Estimated by a model fitted to DFT

According to estimated r²SCAN+rVV10, Fm-3m Rb2Te(110) on R-3m RbTbSe2(10-14) has an ideal work of separation (W$_{sep}$) of 0.32 J m-2. At the estimated r²SCAN+rVV10 level, the Sr$_{2}$Nb$_{2}$O$_{7}$(010) (Cmc2$_{1}$)/MgTe$_{2}$(110) (Pa-3) interface shows an ideal work of separation (W$_{sep}$) of 0.39 J m-2.